| crystal | functional | remark | Φ_Bn [eV] |
|---|---|---|---|
| TiN(100)/AlAs(110) interface | ML-r²SCAN+rVV10 with HSE06 band edges | this method failed a lab check | 0.95 |
| Zr(0001)/CaO(100) interface | ML-r²SCAN+rVV10 with HSE06 band edges | this method failed a lab check | 0.96 |